Crystal & Symmetry & System & Theory & Remark & Result \\
\hline
Sr$_3$Ga$_3$Fe$_{21}$Ge$_4$ & #194 & (20$\bar{2}$1) face & ML-DFT (r2SCAN) & - & γ$_{surf}$ 1.45 J m⁻² \\
SrZn$_2$AsN & #63 & - & ML-r2SCANh & without LO-TO splitting & highest-frequency Γ mode without LO–TO splitting 568 1/cm \\
cubic ZnS(111)B on a rhombohedral InSe(0001) substrate & - & - & ML-r2SCAN+rVV10 with HSE06 band edges & - & VBM of ZnS relative to InSe 0.28 eV \\
NpIr$_8$ & #139 & (301) face & ML-DFT (r2SCAN) & - & ΔE_H* (r2SCAN) -0.74 eV \\
a-(ZrO$_2$)$_{0.42}$(TiO$_2$)$_{0.29}$(SiO$_2$)$_{0.15}$(HfO$_2$)$_{0.14}$ & - & - & ML-DFT (r2SCAN) & a learned potential made the glass & dielectric constant κ (static) 19.6 \\
Mg$_2$AlAsN$_4$ & #82 & - & ML-r2SCAN+rVV10 & - & effective mass of holes 1.82 m₀ \\
MgFeTi$_2$O$_6$ & #146 & - & ML-hybrid DFT (HSE06) & - & predicted band gap 2.60 eV \\
λ-LaBO$_3$ & - & - & ML-hybrid DFT (HSE06) & without LO-TO splitting & highest-frequency Γ mode without LO–TO splitting 1379 1/cm \\
ZrSb$_4$O$_8$ & #117 & - & ML-hybrid DFT (HSE06) & - & high-frequency dielectric constant ε$_∞$ 4.47 \\
Y$_3$In$_2$B$_3$O$_{12}$ & #157 & - & ML-hybrid DFT (HSE06) & - & predicted band gap 4.86 eV \\
Ti$_5$MoMg$_6$ & #71 & - & ML-DFT (r2SCAN) & - & K$_0$ 73 GPa \\
Sr10AgPdO12 & C2/m & - & ML-DFT (r2SCAN) & without LO-TO splitting & highest-frequency Γ mode without LO–TO splitting 496 1/cm \\